{"formula": "CsNb3O8", "sg": "#63", "case": "absolute temperature 300 K", "xc": "ML-r2SCAN meta-GGA", "kL (no isotope scattering) [W/(m K)]": 2.6}
{"formula": "SrCrReO6", "sg": "#149", "case": "absolute temperature 300 K", "xc": "ML-r2SCAN+U", "kL (no isotope scattering) [W/(m K)]": 5}
{"formula": "SrY2CaO5", "sg": "#71", "case": "absolute temperature 300 K", "xc": "ML-r2SCAN meta-GGA", "kL (no isotope scattering) [W/(m K)]": 3.0}
{"formula": "C20H18N8NiS4", "sg": "P-1", "case": "at 300 K", "xc": "ML-r2SCAN+rVV10", "kL (no isotope scattering) [W/(m K)]": 1.5}
{"formula": "Ge2Bi3AsSe5", "sg": "#15", "case": "absolute temperature 300 K", "xc": "ML-r2SCAN+rVV10", "kL (no isotope scattering) [W/(m K)]": 1.1}
{"formula": "CeZnAsO", "sg": "#166", "case": "absolute temperature 300 K", "xc": "ML-r2SCAN meta-GGA", "kL (no isotope scattering) [W/(m K)]": 6}
{"formula": "PbSnS2", "sg": "#160", "case": "absolute temperature 300 K", "xc": "ML-r2SCAN+rVV10", "kL (no isotope scattering) [W/(m K)]": 1.3}
{"formula": "BaZnAsF", "sg": "#129", "xc": "ML-r2SCAN meta-GGA", "Tr(κL)/3 of the isotopically pure material at 300 K (BTE, r2SCAN functional) [W/(m K)]": 4}
{"formula": "ordered Al0.5Ga0.5CuSe2", "sg": "#160", "xc": "ML-r2SCAN+rVV10", "Tr(κL)/3 of the isotopically pure material at 300 K (BTE, r2SCAN functional) [W/(m K)]": 5}
{"formula": "MgCAs2", "sg": "#122", "xc": "ML-r2SCAN meta-GGA", "Tr(κL)/3 of the isotopically pure material at 300 K (BTE, r2SCAN functional) [W/(m K)]": 10}
{"formula": "Ba2CeAg2S5", "sg": "#12", "case": "absolute temperature 300 K", "xc": "ML-r2SCAN+rVV10", "kL (no isotope scattering) [W/(m K)]": 1.3}
{"formula": "Y2Zr2S7", "sg": "#44", "case": "temperature: 300", "xc": "ML-r2SCAN meta-GGA", "Tr(κL)/3 of the isotopically pure material at 300 K (BTE, r2SCAN functional) [W/(m K)]": 1.8}
{"formula": "CsLuZnS3", "sg": "#63", "case": "absolute temperature 300 K", "xc": "ML-r2SCAN+rVV10", "kL (no isotope scattering) [W/(m K)]": 2.5}
{"formula": "Rb4GeSiSe6", "sg": "Cm", "xc": "ML-r2SCAN meta-GGA", "Tr(κL)/3 of the isotopically pure material at 300 K (BTE, r2SCAN functional) [W/(m K)]": 0.32}
{"formula": "RbTbO2", "sg": "#166", "case": "absolute temperature 300 K", "xc": "ML-r2SCAN meta-GGA", "kL (no isotope scattering) [W/(m K)]": 8}
{"formula": "La3TeRhO9", "sg": "#32", "case": "absolute temperature 300 K", "xc": "ML-r2SCAN meta-GGA", "kL (no isotope scattering) [W/(m K)]": 3.1}